According to ML-r²SCAN, Cs₂SnF₆ (C2) has an electronic contribution to the dielectric constant of 2.1. According to ML-r²SCAN, C₁₄H₁₁CrNO₂ (P-1) has an electronic contribution to the dielectric constant of 3.2.